Within ML-r2SCAN meta-GGA, tetragonal Ba₂ZnSb₇ (P4̄m2) is found to have an energy of formation of -0.5 eV/atom.